Estimated by a model fitted to DFT

sapphire (Al2O3), Se(O)–Y(Al) complex
functional: ML-predicted hybrid DFT (HSE06)
remark: shallow levels aren't counted
(2+/1+) defect level above the top of the valence band: 1.59 eV